Mo (molybdenum), dilute Sn impurity
functional: ML-DFT-r2SCAN
ΔH_sol (elemental solute reference): 0.58 eV